Estimated by a model fitted to DFT

estimated HSE06 predicts that K at an interstitial site adjacent to N on the O sublattice in o-HfO2 (space group Pca21) (remark: shallow levels aren't counted) has a transition level for 0/-2 relative to the VBM of 5.78 eV. estimated HSE06 predicts that the P_Si-V_C pair in 4H-SiC (space group P63mc) has a pair binding energy at total charge 0 of 1.98 eV.